A fitted model's guesses for possibly hypothetical materials

Au2Co2Al2NbSr (10-11) surface (P63mc) by ML-r2SCAN → surface energy 1.38 J/m2
HfO2 (I-42d), (110) surface by ML-r²SCAN+D4 → surface energy 1.29 J/m2